Approximate values from a learned model for materials that may not exist:

Crystal & Space group & System & Method & Remark & Result \\
\hline
a-Zr–Al–Si–O (20.6 at.% Zr, 9.8 at.% Al, 4.5 at.% Si and 65 at.% O) & - & - & ML-r²SCAN+rVV10 & a learned potential made the glass & formation energy E_f -3.44 eV/atom \\
Ge0.875Cu0.125/InGaP (56.25% In) heterojunction, strained to GaAs0.5P0.5 (001) & - & - & ML-HSE06 + spin-orbit coupling & this method failed a lab check & VBM of Ge0.875Cu0.125 relative to In0.5625Ga0.4375P 1.00 eV \\
orthorhombic SrCaSn(100)/hexagonal ZnO(11-20) interface & - & - & ML-r²SCAN+rVV10 with HSE06 band edges & - & VBM of SrCaSn relative to ZnO 2.57 eV \\
Na impurity in Ta at T = 550 K & - & - & ML-DFT (r2SCAN) & - & ΔG_seg (bulk → GB) -1.03 eV \\
RbY2Ag3Te5 & Cmcm & temperature: 300 & ML-DFT (r2SCAN) & - & lattice contribution to the thermal conductivity at 300 K (directional average, single isotope per element, r2SCAN + BTE) 0.60 W/m-K \\
a-Al2O3–crystalline Zr3SiC4 interface, with 4.5 O/nm² at the interface & - & - & ML-DFT (r2SCAN) & a learned potential made the glass; this method failed a lab check & effective workfunction Φ_eff 3.72 eV \\
β-Ta2N(11-2-1) on top of orthorhombic Pb2OClF(001) & - & - & ML-r²SCAN+rVV10 & this method failed a lab check & work of separation 1.59 J m⁻² \\
Zr2Sc2TaC4 & P6/mmm & - & ML-DFT (r2SCAN) & without LO-TO splitting & highest Γ-point phonon frequency 683 cm^-1 \\
SnNb2S6 & No. 9 & - & ML-DFT (r2SCAN) & - & r2SCAN electronic dielectric constant 11.6 \\
Y2OsAu & No. 225 & (111) face & ML-DFT (r2SCAN) & - & γ_surf 1.30 J m⁻² \\
tetragonal BiOCl(001)/rhombohedral Ba3As2O8(01-15) interface & - & - & ML-r²SCAN+rVV10 with HSE06 band edges & - & VBM of BiOCl relative to Ba3As2O8 -0.33 eV \\
orthorhombic BaPdS2(110) contacted by monoclinic TaSb2(10-1) & - & - & ML-r²SCAN+rVV10 with HSE06 band edges & this method failed a lab check & electron injection barrier 0.47 eV \\
CrSb2Te4 & C2/m & - & ML-DFT (r2SCAN) & - & formation enthalpy -0.19 eV/atom \\
In0.5Ga0.5As0.9375Sb0.0625/InAlAs (50% In) heterojunction, strained to InP (001) & - & - & ML-HSE06 + spin-orbit coupling & this method failed a lab check & CBM of In0.5Al0.5As relative to In0.5Ga0.5As0.9375Sb0.0625 0.52 eV \\
Fe & Fm-3m & dilute Sb solute & ML-DFT (r2SCAN) & - & enthalpy of solution from the pure element 0.71 eV \\
VSb2/AlN(10-10) interface & - & - & ML-r²SCAN with HSE06 band edges & this method failed a lab check & electron injection barrier 2.41 eV \\
Tl(0001)/rutile-type SnO2(101) & - & - & ML-r²SCAN+rVV10 with HSE06 band edges & - & electron injection barrier -0.25 eV \\
a-Si–Sr–Ta–O (13.6 at.% Si, 12.1 at.% Sr, 10 at.% Ta and 64.3 at.% O) & - & - & ML-DFT (r2SCAN) & a learned potential made the glass & static dielectric constant 10.5 \\
a-Nb–Ti–Te–O (26.3 at.% Nb, 1.4 at.% Ti, 1.2 at.% Te and 71.1 at.% O) & - & - & ML-DFT (r2SCAN) & a learned potential made the glass & static dielectric constant 25.0 \\
CuPd(110)/rock salt-type KCl(110) & - & - & ML-r²SCAN+rVV10 & this method failed a lab check & work of separation 0.57 J m⁻² \\
Re(0001)/orthorhombic perovskite-type LaGaO3(010) & - & - & ML-r²SCAN+rVV10 with HSE06 band edges & - & electron injection barrier 2.51 eV \\
Rb4Mg2PbGe & Amm2 & - & ML-DFT (r2SCAN) & - & effective mass (holes) 1.23 m0 \\
InGaSb (62.5% In)/InAsP (25% P) heterojunction, strained to InP0.125Sb0.875 (001) & - & - & ML-HSE06 + spin-orbit coupling & this method failed a lab check & CBM of InAs0.75P0.25 relative to In0.625Ga0.375Sb -0.54 eV \\
Ba4TiIr2O12 & No. 186 & (10-10) face & ML-DFT (r2SCAN) & - & ionisation energy 3.98 eV \\